Values estimated by a neural network for real and hypothetical materials:

Q: What does ML-RPBE give for the (112) surface of ordered Hf0.5Zr0.5Os (#123)?
A: The adsorption energy of HCOO calculated with the RPBE functional is -2.81 eV.

Q: What does ML-r2SCAN+rVV10 give for arsenene monolayer/Cu(111)?
A: The unrelaxed separation energy per unit area is 1.22 J/m2.

Q: What does ML-HSE06 give for Y on Ca's site in CaAl2O(BO3)2 (R-3c) (remark: further charges may be stable)?
A: The (+/0) level relative to the valence band maximum is 5.98 eV.

Task: estimate the ML-optB86b-vdW result for Zn2InAgSeS5 (#65).
Answer: formation energy -0.42 eV/atom

Q: What does ML-r2SCAN give for a GaW/amorphous Al2O3 stack, with 7 O/nm² at the interface (remark: a learned potential made the glass; this method failed a lab check)?
A: The effective metal work function is 4.82 eV.

Task: estimate the ML-RPBE result for the (010) surface of TeGeO4 (#13).
Answer: DFT-RPBE adsorption energy E_ads of N 2.93 eV

Task: estimate the ML-r2SCAN result for the (001) surface of AgMoO2(PO4) (Pnma).
Answer: ionization potential 7.27 eV

Task: estimate the ML-r2SCAN+rVV10 with HSE06 band edges result for monolayer WSi2N4 on Ni(111) (remark: this method failed a lab check).
Answer: Ec − EF at the interface 0.78 eV

Task: estimate the ML-r2SCAN result for a Hf2Ga contact on BP(110).
Answer: specific interfacial energy 0.61 J/m2

Q: What does ML-r2SCAN give for the (151) surface of BaCuScSeS2 (Cmcm)?
A: The specific surface energy is 0.53 J/m2.

Task: estimate the ML-r2SCAN+rVV10 result for CaSnS2 (Pm).
Answer: low-frequency dielectric constant 41.1

Task: estimate the ML-r2SCAN+U on a learned potential's paths result for copper vacancy (V_Cu) diffusion in CuB2O4 (#82) (ion charge: 3, path: the easiest).
Answer: Em 1.57 eV

Q: What does ML-r2SCAN+rVV10 give for TlZn6SbTe4S4 (#1)?
A: The effective mass of electrons is 0.44 mₑ.

Task: estimate the ML-r2SCAN+rVV10 result for the (112) surface of Sn2MoO7 (P-1) (from the bulk band edges).
Answer: ionization potential 8.29 eV

Q: What does ML-r2SCAN give for the (10-1) surface of Ba2Pd6P3 (Cm)?
A: The E_vac − EF is 3.20 eV.

Task: estimate the ML-r2SCAN result for La4AlGa7Pt3Au5 (#8).
Answer: bare plasma frequency ωpl 3.66 eV

Q: What does ML-r2SCAN+rVV10 give for CuIn3C2Te2 (#35)?
A: The shear modulus G is 28.5 GPa.

Q: What does ML-r2SCAN give for BiGaO3 (#161) (temperature: 300)?
A: The average LTC at room temperature excluding isotope scattering, from r2SCAN Boltzmann transport calculations is 3.8 W/(m·K).

Task: estimate the ML-r2SCAN result for the (021) surface of Y3RuZn (Fmmm).
Answer: E_vac − EF 3.04 eV

Task: estimate the ML-RPBE result for the (100) surface of grossite CaAl4O7.
Answer: DFT-RPBE adsorption energy E_ads of O 2.80 eV

Q: What does ML-HSE06 give for Ca6Au5Sb (P4/mmm)?
A: The estimated energy gap is 0.00 eV.

Task: estimate the ML-r2SCAN result for a crystalline CuNi/amorphous Al2O3 stack (remark: a learned potential made the glass).
Answer: unrelaxed interfacial separation energy per unit area 1.09 J/m2

Task: estimate the ML-r2SCAN result for Ba2SrCaCdHgAs2 (Amm2).
Answer: formation energy -0.92 eV/atom

Q: What does ML-HSE06 give for Mo11SO36 (#99)?
A: The formation energy is -1.73 eV/atom.